amorphous SiO2/HfO2 stack with an oxide layer whose cations are 75% cesium and 25% thorium / ML-r2SCAN (remark: a learned potential made the glass; this method failed a lab check; the HfO2 is largely crystalline) / threshold shift: -1.70 V
amorphous SiO2/HfO2 with an oxide layer of Pa, at 3.6×10¹⁴ cations/cm² / ML-r2SCAN (remark: a learned potential made the glass; this method failed a lab check; the HfO2 is largely crystalline) / threshold shift: -0.21 V
amorphous SiO2/HfO2 stack with an oxide layer whose cations are 75% dysprosium and 25% carbon / ML-r2SCAN (remark: a learned potential made the glass; this method failed a lab check; the HfO2 is largely crystalline) / threshold shift: -0.38 V
amorphous SiO2/HfO2 stack with an oxide layer whose cations are 75% radium and 25% tellurium / ML-r2SCAN (remark: a learned potential made the glass; this method failed a lab check; the HfO2 is largely crystalline) / threshold shift: -1.17 V
amorphous SiO2/HfO2 with an oxide layer of 50% Mo and 50% Dy / ML-r2SCAN (remark: a learned potential made the glass; this method failed a lab check; the HfO2 is largely crystalline) / threshold shift: -0.23 V
amorphous SiO2/HfO2 stack with an oxide layer whose cations are 75% aluminum and 25% silver / ML-r2SCAN (remark: a learned potential made the glass; this method failed a lab check; the HfO2 is largely crystalline) / threshold shift: -0.35 V
amorphous SiO2/HfO2 stack with an oxide layer whose cations are 75% scandium and 25% lanthanum / ML-r2SCAN (remark: a learned potential made the glass; this method failed a lab check; the HfO2 is largely crystalline) / threshold shift: -0.28 V
amorphous SiO2/HfO2 stack with an oxide layer whose cations are 50% cesium and 50% thallium / ML-r2SCAN (remark: a learned potential made the glass; this method failed a lab check; the HfO2 is largely crystalline) / threshold shift: -1.72 V